# Values estimated by a neural network for real and hypothetical materials (not calculations)

| compound | space group | theory | maximum k_t² [%] |
|---|---|---|---|
| SnCd2Se4 | No. 82 | ML-r2SCAN+rVV10 and r2SCAN | 1.41 |
| Mg4Te3S | P-43m | ML-r2SCAN meta-GGA | 1.03 |
| LiBa4CuO10C2 | No. 121 | ML-r2SCAN meta-GGA | 0.88 |
| BaGeGa2S6 | No. 1 | ML-r2SCAN meta-GGA | 5.86 |